Ti8Sb2C2N (C2/m), (112) surface; ML-r2SCAN; work function: 3.91 eV
BaPd$_2$AsP (Pmma); ML-r2SCAN; bulk modulus: 82 GPa
Si$_{0.16}$B$_{0.67}$N$_{0.17}$ glass (mass density 2.364 g cm⁻³); ML-r2SCAN+rVV10 (remark: a learned potential made the glass); Young's modulus: 225 GPa
ZnO-ZrO$_2$ glass (47 mol% ZrO$_2$, balance ZnO); ML-r2SCAN+rVV10 (remark: a learned potential made the glass); formation energy: -2.75 eV/atom
B$_2$O$_3$-Al$_2$O$_3$-Ta$_2$O$_5$-WO$_3$ glass (21.2 mol% Al$_2$O$_3$, 9.6 mol% Ta$_2$O$_5$ and 7.7 mol% WO$_3$, balance B$_2$O$_3$); ML-r2SCAN (remark: a learned potential made the glass); static dielectric constant: 5.38
strontium fluoride (110) [Fm-3m]/calcium magnesium nitride (0001) [P-3m1] interface; ML-r2SCAN+rVV10 with HSE06 band edges; valence offset (film less substrate): -6.10 eV
PdAg$_4$ (Pnnm), Ag diffusion via vacancies, path: the easiest; ML-r2SCAN on a learned potential's paths; migration barrier: 0.58 eV
Te$_{79}$Sb$_{16}$Ga$_5$ glass; ML-r2SCAN+rVV10 (remark: a learned potential made the glass); formation energy: 0.02 eV/atom